{"compound": "Cs2Ho2SeS3", "space_group": "P3m1", "method": "ML-r²SCAN+rVV10", "CBM effective mass [mₑ]": 0.5}
{"compound": "NdUO4", "space_group": "P-1", "method": "ML-DFT (r2SCAN)", "CBM effective mass [mₑ]": 5}
{"compound": "Fr2SrI2Br2", "space_group": "I4/mmm", "method": "ML-r²SCAN+rVV10", "CBM effective mass [mₑ]": 0.3}
{"compound": "LiRbI2", "space_group": "P3m1", "method": "ML-r²SCAN+rVV10", "CBM effective mass [mₑ]": 0.3}
{"compound": "BaAc2O(PO4)2", "space_group": "Pnma", "method": "ML-DFT (r2SCAN)", "CBM effective mass [mₑ]": 0.6}
{"compound": "SrPtS3IO3", "space_group": "C2", "method": "ML-DFT (r2SCAN)", "CBM effective mass [mₑ]": 1.8}
{"compound": "P10H10O3", "space_group": "Imm2", "method": "ML-r²SCAN+rVV10", "CBM effective mass [mₑ]": 2.0}
{"compound": "GdSmTe3", "space_group": "R3m", "method": "ML-r²SCAN+rVV10", "CBM effective mass [mₑ]": 0.8}
{"compound": "Sr3O2(PO4)", "space_group": "Cm", "method": "ML-DFT (r2SCAN)", "CBM effective mass [mₑ]": 6}
{"compound": "K2SnPaTe4", "space_group": "P2/m", "method": "ML-r²SCAN+rVV10", "CBM effective mass [mₑ]": 8}
{"compound": "C15H20BrAsO3", "space_group": "P21", "method": "ML-r²SCAN+rVV10", "CBM effective mass [mₑ]": 7}
{"compound": "NiLaF5", "space_group": "P-1", "method": "ML-DFT (r2SCAN)", "CBM effective mass [mₑ]": 34}